C₂HfNNb₂ (space group R3̄, no. 148), (011̄2) surface plane
functional: ML-r²SCAN
surface formation energy: 2.03 J/m²

BaRhCu2 (space group R3m)
functional: ML-r²SCAN
K0: 68 GPa

MoP₂ (010) with a NiGe (001) overlayer, fit 2
functional: ML-r²SCAN+rVV10
remark: this method failed a lab check
ideal work of separation (W_sep): 1.82 J/m²

Hf2MoAl3 (space group Cmcm)
functional: ML-r²SCAN
elastic shear modulus: 91 GPa

crystalline W3Pt on amorphous ZrO2 with 2 O/nm² between them
functional: ML-r²SCAN
remark: a learned potential made the glass
unrelaxed work of separation: 3.39 J/m²

Ti2C (space group P-3m1)
functional: ML-r²SCAN
predicted bandgap energy: 0.00 eV

KNiO₄V (space group R3̄, no. 148), (101̄1) surface plane
functional: ML-r²SCAN
surface formation energy: 0.53 J/m²

Hf5Sn3 on Si(001), with segregated O
functional: ML-r²SCAN
interfacial energy γ: -0.62 J/m²